{"compound": "SrAuAs2", "space_group": "P-6m2, #187", "method": "ML-r²SCAN+rVV10", "G-modulus [GPa]": 20.6}
{"compound": "Sr5Ir4As4Br2F4", "space_group": "I4/mmm, #139", "method": "ML-r²SCAN+rVV10", "predicted VBM–CBM gap [eV]": 0.00}
{"compound": "CrNb4Se8", "space_group": "P21/c", "system": "(010) surface", "method": "an ML model of the study of adsorption in HSE06 (starting from r²SCAN's structures)", "adsorption energy E_ads of S at the HSE06 level [eV]": -0.91}
{"compound": "LiLa2Ni2H3Pt(11-20) surface", "space_group": "P-6m2, #187", "method": "ML-r²SCAN+rVV10", "specific surface energy [J m-2]": 1.20}
{"compound": "amorphous Sb11Te18Se71", "method": "an ML model of a learned potential", "ρ [g/cc]": 4.81}
{"compound": "amorphous Fe82B10Si8", "method": "ML-DFT-r2SCAN", "remark": "a learned potential made the glass", "formation energy E_f [eV atom⁻¹]": 0.02}
{"compound": "amorphous Sb49Sc43La8 oxynitride with 8% N", "method": "ML-DFT-r2SCAN", "remark": "a learned potential made the glass", "predicted bandgap with tail states [eV]": 2.76}
{"compound": "La2CoRu", "space_group": "P21/m", "method": "ML-DFT-r2SCAN", "mean linear CTE at 300 K [×10⁻⁶ K⁻¹]": 9.3}
{"compound": "Y8V5Pd15Pt12", "space_group": "P4/mmm", "method": "ML-DFT-r2SCAN", "bulk modulus [GPa]": 161}
{"compound": "SrCuNbO6", "space_group": "C2, #5", "method": "ML-DFT-r2SCAN", "bulk modulus [GPa]": 97}
{"compound": "Sc6Co16Ga7", "space_group": "Fm-3m, #225", "method": "ML-r²SCAN, quasi-harmonic to first order", "r²SCAN orientation-averaged coefficient of linear thermal expansion at 300 K [×10⁻⁶ K⁻¹]": 11.3}
{"compound": "BaIrAs(110) surface", "space_group": "P2_13, #198", "method": "an ML model of the study of adsorption in HSE06 (starting from r²SCAN's structures)", "adsorption energy E_ads of F at the HSE06 level [eV]": -2.00}
{"compound": "ZnMnO(VO4)", "space_group": "Pnma", "method": "ML-r²SCAN+U", "effective mass of holes [m_e]": 3.21}
{"compound": "CuAu2AlTe4", "space_group": "P21/m", "system": "(110) surface", "method": "ML-r²SCAN+rVV10", "specific surface energy [J m-2]": 0.29}
{"compound": "Hg9(AsO4)4(11-20) surface", "space_group": "R3c, #161", "system": "from the bulk band edges", "method": "ML-DFT-r2SCAN", "VBM depth below vacuum [eV]": 6.56}
{"compound": "La2Pd4GaAl", "space_group": "P-3m1", "system": "Pd migration by the vacancy mechanism, path: the easiest", "method": "ML-r²SCAN on a learned potential's paths", "migration energy ΔEm [eV]": 1.20}